Output of a DFT surrogate for real and hypothetical materials (not calculations).

Crystal, Space group, System, Functional, Result
ZrRh (0 1 0), Cmcm, -, ML-RPBE, OH adsorption energy (RPBE) -1.45 eV
Ba3Mo2O7, I4/mmm, -, ML-r²SCAN, formation enthalpy -2.69 eV atom⁻¹
Ca2TaMoO6 (1 0 -1), P21/m, from the bulk band edges, ML-r2SCAN+U, IP 3.40 eV
Al(110)/ML BiOCl, -, -, ML-r2SCAN+rVV10, ideal work of separation (unrelaxed) 0.34 J/m^2